Estimates, from a fitted model

For each compound: ML-estimated electrical resistivity [μΩ cm]; ML-estimated incompressibility [GPa]; ML-estimated Debye temperature Θ_D [kelvins]
DySi3O, 63 106 420
NdGe2Si4Au, 56 99 320
Ce3Nb3In6Sb11P4, 109 62 220
intermetallic TiBi, 113 72 220
Ti<sub>4</sub>Pd<sub>2</sub>O (titanium palladium oxide), 287 186 310
RbB<sub>15</sub> (rubidium boride), 22.6 162 1100
TiCr2Si2C (P4/mmm), 95 176 640
MgGe<sub>2</sub> (magnesium germanide), 54 54 300
BaSb<sub>2</sub>Pt, 83 68 210
SrNiP<sub>2</sub>Fe, 63 76 340
NiSmAsO, 947 103 280
Fe<sub>2.85</sub>Ge<sub>0.15</sub>Ni<sub>5</sub>, 10.0 180 440
ScP2 (Cmcm), 73 96 510
intermetallic Na<sub>5</sub>Sr<sub>3</sub>Pt, 30.3 14.5 160
BaTiSi, 197 35.6 250
YbAgAl3, 23.9 80 330